Crystal	Space group	Functional	Result
CsRbTlRh3F12	P3	ML-r²SCAN	hole mass (along c) 18.7 m_e
tetragonal CrPd₂Ir	P4/nmm, #129	ML-r²SCAN	magnetic moment 0.001 μB/atom